To the reader: each result here is what a machine-learned model estimates the named functional would give, not a calculation or measurement. Some random noise has been added.

The estimated r²SCAN functional places the segregation energy per atom (most stable interface position minus a position inside the semiconductor) for the VSi₂/Ge(110) heterointerface hosting an extra chlorine atom between lattice sites (remark: an idealized interface) at -2.7 eV.
For fluorine at an interstitial site placed at the CoSi-on-Si(111) interface (remark: an idealized interface), the segregation energy (minimum dopant energy over interface sites minus its energy within the semiconductor) at the estimated r²SCAN level of theory is -1.4 eV.
With exchange and correlation described by estimated r²SCAN, the segregation energy (negative when the best interface site is more stable than a site inside the semiconductor) for the Mo₃Ge/Si(110) heterointerface hosting an extra nitrogen atom between lattice sites (remark: an idealized interface) is -1.9 eV.
In this work, the best-site segregation energy (interface minus semiconductor interior) for an extra boron atom between lattice sites sitting between the HfGe₂ (C49) film and the Ge(001) surface (remark: an idealized interface) at the estimated r²SCAN level is -3.5 eV.
Our estimated r²SCAN estimate of the segregation energy for the Ca/SiGe(001) interface with the tungsten interstitial (remark: an idealized interface) is -1.3 eV.
The segregation energy per atom (most stable interface position minus a position inside the semiconductor) obtained with estimated r²SCAN for the Fe_i defect at the interface of Ge(001) with an overlayer of LaGe (relaxed from COD 7222537) (remark: an idealized interface) is about -2.2 eV.
Estimated dopant segregation energy for a single cobalt interstitial at the interface of Pd₃Pb (relaxed from COD 1538795) on SiGe(001) (remark: an idealized interface) (estimated r²SCAN): -1.5 eV.
For the dopant segregation energy for a substitutional carbon atom where PtGe meets Si(001) (remark: an idealized interface), the estimated r²SCAN value is -0.92 eV.
Here the interface segregation energy for interstitial platinum at the boundary between Si(111) and a film of Ag₃Sb (remark: an idealized interface) is given by estimated r²SCAN as -1.7 eV.
In estimated r²SCAN, the best-site segregation energy associated with one zinc atom in an interstitial position at the interface of SiGe(001) with an overlayer of Pb (remark: an idealized interface) is -2.0 eV.
Method: estimated r²SCAN; property: dopant segregation energy (positive if the dopant prefers the semiconductor interior to every interface site); structure: WGe₂ on Si(111) with the boron-on-Si substitution at the interface (remark: an idealized interface); value: -0.9 eV.
The estimated r²SCAN result for the dopant segregation energy (positive if the dopant prefers the semiconductor interior to every interface site) of an extra hafnium atom between lattice sites at the junction of Li (bcc) and Si(111) (remark: an idealized interface) is -0.5 eV.
Our estimated r²SCAN estimate of the best-site segregation energy for the ScCo/Si(110) interface with one sodium atom in an interstitial position (remark: an idealized interface) is -1.7 eV.
For a single hafnium interstitial at the YPb₂/Si(111) interface (remark: an idealized interface), the best-site segregation energy (interface minus semiconductor interior) expected from estimated r²SCAN is -3.0 eV.
Note that the estimated r²SCAN minimum segregation energy (interface minus semiconductor interior, at the most favourable site) for an interface between Ca (fcc) and Si(110) containing cobalt at an interstitial site (remark: an idealized interface) is -2.70 eV.
The value we adopt for the estimated r²SCAN segregation energy (final minus initial energy as the dopant leaves the semiconductor interior for the best interface site) of the tellurium-on-Si substitution at the interface that Si(110) forms with EuSi₂ (remark: an idealized interface) is -3.2 eV.
The dopant segregation energy (best interface site relative to the semiconductor interior, negative if the interface is preferred) obtained with estimated r²SCAN for amorphous La₂O₃ on Ge(001) with carbon at a site normally held by Ge at the interface (remark: an idealized interface; a learned potential made the glass) is about -1.2 eV.
At the estimated r²SCAN level, the segregation energy (minimum dopant energy over interface sites minus its energy within the semiconductor) for the carbon-on-Ge substitution at the interface between La₅Si₃ and Ge(001) (remark: an idealized interface) is -1.76 eV.
